ML-r2SCAN meta-GGA gives a (1 0 -2) slab of bismuth phosphate (P21/m) an ionization potential (IP) of 7.11 eV.